These calculated values have been blurred a little, so none is exact

monoclinic HfO2, In at a site normally held by Hf immediately neighbouring Sn occupying one Hf site
functional: approximate HSE06
-1/-3 ionization level above the VBM: 4.34 eV

Si2N2O in Cmc21, N_O substitution beside aluminum replacing a silicon atom
functional: approximate HSE06
ε(-1/-2) above the valence band maximum: 3.9 eV